Estimates for ideal, clean interfaces

ML-estimated r2SCAN+rVV10 predicts that K2Te(110) (Fm-3m) covered by As2S3(010) (P21/c) has a work of separation W_sep of 0.4 J/m2.

ML-estimated r2SCAN+rVV10 gives TiSi(210) (Pnma) covered by Ti3O(10-10) (P-31c) a work of separation W_sep of 3.2 J/m2.

ML-estimated r2SCAN+rVV10 gives BaTiO3(100) (P4mm) covered by BaMg2Bi2(0001) (P-3m1) a work of separation W_sep of 1.3 J/m2.

ML-estimated r2SCAN+rVV10 gives V6Si5(110) (Ibam) covered by LiTl(110) (Pm-3m) a work of separation W_sep of 1.8 J/m2.

ML-estimated r2SCAN+rVV10 gives GeTe(11-20) (R3m) covered by Sr2In2O5(100) (Ima2) a work of separation W_sep of 1.8 J/m2.

ML-estimated r2SCAN+rVV10 predicts that Cu3Sn(100) (Pmmn) covered by Ni2Si(001) (Pnma) has a work of separation W_sep of 2.9 J/m2.

ML-estimated r2SCAN+rVV10 gives Im-3m Na(110) on P-62m TaN(10-11) a work of separation W_sep of 1.3 J/m2.

ML-estimated r2SCAN+rVV10 predicts that NaBr(100) (Fm-3m) covered by InGaAs2(001) (P-4m2) [zincblende (100)] has a work of separation W_sep of 0.5 J/m2.